Task: estimate the ML-DFT-r2SCAN result for AgHoP2 in P4/nmm, No. 129.
Answer: 400–700 nm absorption cross section per volume of a sphere in water in the small-particle limit 17 μm²/μm³